At the ML-r2SCAN meta-GGA level, Sc4Zn3Ge4Rh in P2/m (remark: without LO-TO splitting) shows a highest Γ-point phonon frequency of 282 cm⁻¹.